Estimates, from a fitted model

# ML-estimated optical refractive index; ML-estimated formation enthalpy [eV atom⁻¹]
ScH2SO5 1.63 -2.1
NaLi3S2O8 1.49 -2.1
Gd2K3As3O12 (C2/c, #15) 1.70 -2.4
BeCsCl3 1.57 -2.0